Approximate values: calculated results with some random noise added.

Note that the approximate r²SCAN ΔG_seg (bulk → GB) for In in Mo at 750 K is -0.69 eV.
The approximate r²SCAN prediction for the ΔG_seg (bulk → GB) of O solute in Mo at 900 K is -2.78 eV.
For C solute in Pt at 700 K, we find the approximate r²SCAN ΔG_seg (bulk → GB) to be -0.12 eV.
Here the ΔG_seg (bulk → GB) for C solute in Al at 850 K is given by approximate r²SCAN as -0.4 eV.
